Estimates, from a fitted model

# ML-estimated band gap [eV]; ML-estimated thermal conductivity [W m⁻¹ K⁻¹]; ML-estimated Debye temperature [K]
RbBiSeO, 1.29 0.72 167
Cu₀.₇₅Ag₀.₂₅S₂, 1.17 11.5 332
Zn3BBiO6, 2.77 1.63 327
LaH3Br6, 5.30 0.91 152
Y2WN4, 2.13 6.8 379
Si₃H₉As, 4.96 3.81 242
Ca₃Ti₃Sn₂Se₇S₆, 0.83 0.78 247
In₁.₃₁Ga₀.₆₉Se₃, 2.04 1.07 202
Ba₃CdP₂O₉, 5.19 1.84 366
ScOCl (space group Pmmn, no. 59), 5.76 8.3 355
KSbTe2, 0.50 0.80 163
Ga₀.₄Co₁.₆SnSiO₆, 3.13 3.07 517
ZrTe₀.₃S₁.₇, 1.01 3.53 255
RbGa₀.₁₄In₀.₈₆Te₂, 1.72 0.64 139
RbAgWO₄, 3.52 0.84 176
Cd₀.₂₇Hg₀.₇₃Se, 0.46 0.98 155
Nb₂.₇V₀.₃Br₈, 0.54 1.10 171
Cd₀.₉₇Hg₀.₀₃Se, 1.57 3.99 180
K2CdAsPO7, 4.73 1.61 366
Yb₄Ge₂S₃O₇, 2.89 3.26 361
KV₀.₂₅Sc₀.₇₅Au₂Se₄, 1.03 0.58 145
Zn₀.₃₃Mg₀.₆₇Ga₂O₄, 4.95 8.4 583
Ga₁.₈₉Cu₀.₁₁S₂.₇, 2.59 2.74 308
TiGeSe₄, 0.81 1.24 226
Sr₂SiCu₄P₄O₁₈, 2.98 2.18 470
NaErTe2, 2.23 1.74 191
SmP₂Ge₁.₄Sn₀.₆, 0.65 9.4 310
RbSrAs (space group P4/nmm, no. 129), 1.09 1.16 174
K2Hg(SiS3)2, 2.93 0.76 207
Ag₀.₀₉Cu₂.₉₁SbSe₃, 1.03 0.50 167
Ce₂CoVO₆, 0.67 2.47 412
TePH₉C₃SF₄, 3.62 1.16 206